Estimates from a network trained on simulations for real and hypothetical materials.

With ML-r2SCAN, we obtain for a neutral Pd vacancy in Pd2CoNiPt2 [Ama2] (Pd-rich) a defect formation energy of 1.16 eV.